(11-1) monoclinic Ti6C3N2 surface in C2/m, No. 12
functional: ML-r2SCAN
surface energy per unit area: 2.18 J/m2

tetragonal RbGdTe4 (rubidium gadolinium telluride) in P4/nbm, No. 125
functional: ML-r2SCAN+rVV10
E_form: -1.10 eV per atom

tetragonal Ba11Er6O3 (barium erbium oxide) in I4/mcm, No. 140
functional: ML-r2SCAN
B_0: 18.9 GPa

triclinic PbY8In7O24 (lead yttrium indium oxide) in P-1, No. 2, (01-2) surface plane
functional: an ML model of the study of adsorption in HSE06 (starting from r2SCAN's structures)
OH adsorption energy (HSE06): 0.44 eV

film of hexagonal Ti (10-10) on SiO2 (001) [P41212]
functional: ML-r2SCAN+rVV10 with HSE06 band edges
remark: this method failed a lab check
Schottky barrier Φ_n: 2.54 eV

monolayer MoSSe (Se side down) on TaN(100)
functional: ML-r2SCAN+rVV10 with HSE06 band edges
remark: this method failed a lab check
Schottky barrier Φ_n: 0.45 eV

Pt (001) on an Y2Si2O7 (110) substrate
functional: ML-r2SCAN+rVV10
remark: this method failed a lab check
interfacial work of separation: 1.20 J/m2

CrBa(AsO4)2F2 in P-1, at 300 K
functional: ML-r2SCAN+U
κ_L (isotopically pure): 1.83 W/(m·K)

(100) monoclinic silver dimolybdate surface in C2/c, No. 15
functional: ML-PBEsol
ionisation energy: 6.43 eV

Ba3SrCaMg3F16 in P-1, (001) surface, from the bulk band edges
functional: ML-HSE06
ionisation energy: 8.64 eV

(120) tetragonal CdZnSi2As4 surface in I-4, No. 82
functional: ML-r2SCAN
surface energy per unit area: 0.71 J/m2

orthorhombic Y2NiSnSe6 (yttrium nickel tin selenide) in Pmc21, No. 26, neutral V_Se defect, Se-rich
functional: ML-r2SCAN
energy of formation: 1.20 eV

cubic Y3AlBr3 (yttrium aluminum bromide) in Pm-3m, No. 221, (100) surface plane
functional: ML-RPBE
RPBE-calculated hydrogen adsorption energy ΔE_H*: -0.13 eV

(001) triclinic Sr4K3CsP4S16 surface in P-1, No. 2
functional: ML-r2SCAN
surface energy per unit area: 0.23 J/m2

Zn0.25Cd0.75S/In0.3125Ga0.6875As on Zn0.4375Mg0.5625S(110)
functional: ML-HSE06 + SOC
remark: this method failed a lab check
valence band offset of Zn0.25Cd0.75S with respect to In0.3125Ga0.6875As: -1.63 eV

NbNiSe5 (2L)
functional: ML-r2SCAN+rVV10
remark: this method failed a lab check
work of adhesion: 0.353 J/m2

monoclinic Ac2NiCrO6 (actinium nickel chromium oxide) in C2/m, No. 12, N_O defect
functional: ML-r2SCAN with HSE06 band edges
remark: further charges may be stable
donor level (0/+) above E_v: 0.78 eV

(041) orthorhombic Co2LaAsN surface in Cmcm, No. 63
functional: ML-r2SCAN
electron work function: 3.27 eV

Sr3Dy3ScGa2O12 in C2/c
functional: ML-r2SCAN
ε_s: 17.6

tetragonal Sr3LaIn4O12 (strontium lanthanum indium oxide) in P4/m, No. 83
functional: ML-r2SCAN+U
E_form: -2.36 eV per atom

NaSbO3/LaAl0.5Sc0.5O3 on SrHf0.75Ti0.25O3(001)
functional: an ML model of a dielectric-dependent hybrid + SOC
remark: this method failed a lab check
valence band offset of NaSbO3 with respect to LaAl0.5Sc0.5O3: -0.46 eV

InP–Cd0.8125Zn0.1875Se heterointerface, (001) orientation, at the in-plane lattice constant of In0.875Ga0.125P
functional: ML-HSE06 + SOC
remark: this method failed a lab check
valence band offset of InP with respect to Zn0.1875Cd0.8125Se: 0.28 eV

(0001) rhombohedral AlPSe3 surface in R-3, No. 148, from the bulk band edges
functional: ML-r2SCAN+rVV10
ionisation energy: 5.93 eV

V4GaFe3 in P-4m2, (001) surface
functional: ML-r2SCAN
surface energy per unit area: 2.40 J/m2